Read every value below as a machine-learned estimate of what the stated method would give, not as a calculation or measurement. Some random noise has been added.

With the ML-estimated r2SCAN+rVV10 functional, the relaxed work of adhesion for orthorhombic perovskite-type LaScO3(100) coated with Cr(110), with 4.4 S atoms per square nanometre at the boundary (remark: this method failed a lab check: a work of adhesion's change between two substrates) works out to 1.1 J/m².
The ML-estimated HSE06 number for the pair dissociation energy (energy needed to split the neutral pair into isolated neutral defects) of monolayer WS2 containing O substituting for S and substitutional Te on the S site as nearest neighbours is 0.68 eV.
The value we adopt for the ML-estimated HSE06 neutral-pair binding energy of substitutional Ru and Ni substituting for Si on neighbouring sites in silicon is about 0.5 eV.
If you need the binding energy (drop in energy from two distant neutral defects to one neutral pair) for a defect pair in HfZrO4 with P substituting for Hf next to substitutional Cr on the Zr site, ML-estimated HSE06 gives 4.6 eV.
Note on the Al(001)/B-ended AlB2(0001) (aluminium diboride structure) interface after the addition of O at 6.4 atoms per nm² (remark: not checked against measurements): relaxed separation work (lower of the values for leaving the impurity on the film or on the substrate) with ML-estimated r2SCAN is 1.17 J/m2.
The work of separation after relaxation that ML-estimated r2SCAN assigns to the Ca(111)-on-B-ended CuAl2-type W2B(001) interface carrying O at a coverage of 1.56 ML (remark: not checked against measurements) is about 0.0 J/m2.
Turning to a defect pair in SiGe, ordered as zinc blende (the real alloy is random) with P at a site normally held by Ge next to Nb substituting for Si, the ML-estimated HSE06 binding energy (drop in energy from two distant neutral defects to one neutral pair) amounts to 1.0 eV.
For a vacancy left by a missing W atom and the Hf_i defect side by side in WS2 (P63/mmc), the pairing energy (isolated neutral defects minus neutral pair, positive if bound) at the ML-estimated HSE06 level of theory is 5.6 eV.
In this work, the pair binding energy (neutral charge states, negative if unbound) for an extra Hf atom between lattice sites and a single Cr interstitial in adjacent positions in the SiGe lattice at the ML-estimated HSE06 level is 1.0 eV.
Entry for the Ag(111)-on-YF3(111) (β-YF3 structure) interface carrying Cl at an areal density of 8.4 nm^-2 (remark: this method failed a lab check: a work of adhesion's change between two substrates): ML-estimated r2SCAN+rVV10 relaxed work of separation = about 0.3 J/m2.
Question: For a film of Tl(0001) on B-ended TaB2(0001) (aluminium diboride structure) with an amount of F equivalent to 1.43 ML at the interface (remark: this method has passed no lab check, and failed one on pairs that react), what is the work of separation after relaxation in ML-estimated r2SCAN+rVV10? Answer: about 0.3 J/m2.
For the interfacial dopant segregation energy for an extra Pd atom between lattice sites where RhGa meets Si(111) (remark: an idealized interface), the ML-estimated r2SCAN value is -1.2 eV.
Going by ML-estimated r2SCAN, the relaxed work of adhesion for the Au(001)-on-rutile-type IrO2(110) interface carrying S at 0.56 monolayer coverage (remark: not checked against measurements) should be about 0.42 J/m2.
The interstitial-to-cluster binding energy obtained with ML-estimated HSE06 for Mo at an interstitial site held at a cluster of three Al substituted next to a vacancy in silicon (remark: all defects neutral) is about 2.6 eV.
At the ML-estimated r2SCAN level, the interfacial segregation energy for Zn at an interstitial site located at the Si(111)/YGe boundary (remark: an idealized interface) is -1.0 eV.
The ML-estimated HSE06 result for the defect binding energy (pair and separate parts all uncharged, positive means bound) of Zn on the La sublattice next to a single Ge atom replacing La in hexagonal La2O3 is 3.1 eV.
What does ML-estimated HSE06 give for the association energy (energy released on pairing, with all species neutral) of the 1NN complex of Li on the Si sublattice with substitutional P in Si (Fd-3m)? 2.4 eV.
